- Mo5Si3/ZnO (000-1): ML-r²SCAN with HSE06 band edges (remark: this method failed a lab check) electron barrier -0.08 eV
- Hf2Ni/c-BN (001): ML-r²SCAN with HSE06 band edges (remark: this method failed a lab check) electron barrier 3.29 eV
- ScH2/InAs (100): ML-r²SCAN with HSE06 band edges (remark: this method failed a lab check) electron barrier -0.57 eV
- MnSi/Cd2SeTe (001): ML-r²SCAN with HSE06 band edges (remark: this method failed a lab check) electron barrier 0.06 eV
- TaPd2 on AlGaN2(0001): ML-r²SCAN with HSE06 band edges (remark: this method failed a lab check) electron barrier 1.40 eV
- MoNi3/AlN (10-10): ML-r²SCAN with HSE06 band edges (remark: this method failed a lab check) electron barrier 2.92 eV
- MgRh/3C-SiC (100): ML-r²SCAN with HSE06 band edges (remark: this method failed a lab check) electron barrier 0.69 eV
- Ti3Pd5 on InGaP2(001): ML-r²SCAN with HSE06 band edges (remark: this method failed a lab check) electron barrier 0.77 eV